Compound	Theory	Unrelaxed work of separation [J/m²]
monolayer MoSSe (Se side down) in contact with NbSe2	ML-r2SCAN+rVV10	0.32
monolayer α-In2Se3 (tetrahedral In down) in contact with Fe(110)	ML-r2SCAN+rVV10	3.77